Mo3Sb in Pm-3n, no. 223, neutral antimony vacancy, Sb-rich / ML-r²SCAN / formation energy E_f: 2.7 eV
RuSr2O4 in I4/mmm, no. 139, neutral oxygen vacancy, O-rich / ML-r²SCAN / formation energy E_f: 3.8 eV
Ce2NBr3 in I41/a, no. 88, neutral bromine vacancy, Br-rich / ML-r²SCAN / formation energy E_f: 3.8 eV
Ga2MgGeN4 in I-42m, no. 121, neutral nitrogen vacancy, N-rich / ML-r²SCAN / formation energy E_f: 3.8 eV
GaZnCe in P63/mmc, no. 194, neutral zinc vacancy, Zn-rich / ML-r²SCAN / formation energy E_f: 1.6 eV
Sr2MnAmO6 in Fm-3m, neutral O vacancy, O-rich / ML-r²SCAN / formation energy E_f: 3.2 eV
Sn2NbTi in R-3m, no. 166, neutral titanium vacancy, Ti-rich / ML-r²SCAN / formation energy E_f: 1.4 eV
Ni7SrO12 in Im-3, no. 204, neutral oxygen vacancy, O-rich / ML-r²SCAN / formation energy E_f: 1.7 eV
CuLa3SiS7 in P63, no. 173, neutral lanthanum vacancy, La-rich / ML-r²SCAN+rVV10 / formation energy E_f: 9.2 eV
Li12Fe12Te7SeO48 in R-3, neutral O vacancy, O-rich / ML-r²SCAN+rVV10 / formation energy E_f: 2.3 eV
Fe2MnGe in Cmcm, neutral Ge vacancy, Ge-rich / ML-r²SCAN / formation energy E_f: 1.9 eV
Ga4Fe3CuNi in I4/mcm, neutral Ga vacancy, Ga-rich / ML-r²SCAN / formation energy E_f: 1.2 eV
Au4PdLa in F-43m, no. 216, neutral palladium vacancy, Pd-rich / ML-r²SCAN / formation energy E_f: 0.6 eV
LuSeO3Cl in Pnma, no. 62, neutral oxygen vacancy, O-rich / ML-r²SCAN / formation energy E_f: 3.2 eV
V8TlSe14S2 in Pm, no. 6, neutral sulfur vacancy, S-rich / ML-r²SCAN+rVV10 / formation energy E_f: 2.0 eV
BiSc3Se6 in Cmc21, no. 36, neutral selenium vacancy, Se-rich / ML-r²SCAN+rVV10 / formation energy E_f: 1.9 eV